Within ML-G0W0 with spin-orbit coupling, K4LiAg3F8 [P63/mmc] is found to have a predicted band gap of 5.43 eV.
Ca2V3O8(OH) [P21/m] was studied in ML-r²SCAN+U, where its shear modulus equals 50 GPa.
The (10-11) surface of CaMg6Zr [P-6m2] was studied in ML-BEEF-vdW, on RPBE's structures, where its adsorption energy of Cl by BEEF-vdW equals -2.48 eV.
Within ML-r²SCAN+U, La11V4Ni2BO30 [P1] is found to have an electron effective mass of 18.5 m_e.